Surrogate-model predictions

Calculations on Ga(O)–Zr(Si) in low quartz (SiO2) with ML-estimated HSE06 yield a complex binding energy for Fermi level at the valence band maximum (positive means attraction) of 2.69 eV.

With surrogate HSE06, we obtain for Lu(Hf)–V(Hf) in baddeleyite-type HfO2 a complex binding energy for (Lu(Hf)–V(Hf))^{-5} from Lu(Hf)^{-1} + V(Hf)^{-4} (positive means attraction) of -0.67 eV.

Calculations on P(Al)–Sn(Al) in 2H-AlN with estimated HSE06 yield a complex binding energy for (P(Al)–Sn(Al))^{-1} from P(Al)^{0} + Sn(Al)^{-1} (positive means attraction) of 1.2 eV.

Calculations on La on Zr's site next to interstitial Na in monoclinic ZrO2 [P21/c] with ML-HSE06 yield a complex binding energy for neutral defects (positive means attraction) of 4.73 eV.

With ML-predicted HSE06, we obtain for Be(Si)–Zn(Si) in 3C-SiC [F-43m, cubic] a complex binding energy for (Be(Si)–Zn(Si))^{0} from Be(Si)^{0} + Zn(Si)^{0} (positive means attraction) of 0.48 eV.

With estimated HSE06, we obtain for F(N)–Nb(Ga) in wurtzite GaN [P6_3mc, hexagonal] a complex binding energy for neutral defects (positive means attraction) of 0.91 eV.

Calculations on C(Si)–Cd(Si) in β-Si3N4 with ML-HSE06 yield a complex binding energy for (C(Si)–Cd(Si))^{-2} from C(Si)^{0} + Cd(Si)^{-2} (positive means attraction) of 0.75 eV.

With ML-HSE06, we obtain for F on N's site next to interstitial Cl in BN [F-43m] a complex binding energy for (F(N)–Cl(i))^{-1} from F(N)^{0} + Cl(i)^{-1} (positive means attraction) of 2.58 eV.

With estimated HSE06, we obtain for Co(i)–Na(i) in HfSiO4 [I4_1/amd, tetragonal] a complex binding energy for (Co(i)–Na(i))^{+2} from Co(i)^{+1} + Na(i)^{+1} (positive means attraction) of -0.2 eV.

With estimated HSE06, we obtain for B(Al)–F(O) in α-Al2O3 [R-3c, rhombohedral] a complex binding energy for (B(Al)–F(O))^{+2} from B(Al)^{+1} + F(O)^{+1} (positive means attraction) of 0.22 eV.

With ML-estimated HSE06, we obtain for Fe(Sn)–Li(Sn) in tetragonal rutile SnO2 a complex binding energy for (Fe(Sn)–Li(Sn))^{-1} from Fe(Sn)^{0} + Li(Sn)^{-1} (positive means attraction) of 1.18 eV.

With surrogate HSE06, we obtain for F(O)–Si(Hf) in ordered Hf0.5Zr0.5O2 [Pc, monoclinic] (ordered alloy phase) a complex binding energy for (F(O)–Si(Hf))^{-3} from F(O)^{-1} + Si(Hf)^{-2} (positive means attraction) of 0.79 eV.

With ML-HSE06, we obtain for As on Ge's site next to Pd on Ge's site in diamond-cubic Ge [Fd-3m] a complex binding energy for Fermi level at the valence band maximum (positive means attraction) of 0.35 eV.

Calculations on Ca(La)–In(La) in A-La2O3 with ML-HSE06 yield a complex binding energy for neutral defects (positive means attraction) of 0.27 eV.

Calculations on Ge(Cu)–Si(O) in cuprite Cu2O with estimated HSE06 yield a complex binding energy for (Ge(Cu)–Si(O))^{-1} from Ge(Cu)^{-1} + Si(O)^{0} (positive means attraction) of 0.61 eV.

Calculations on F(O)–Cl(i) in tetragonal GeO2 with ML-HSE06 yield a complex binding energy for Fermi level at the conduction band minimum (positive means attraction) of 1.25 eV.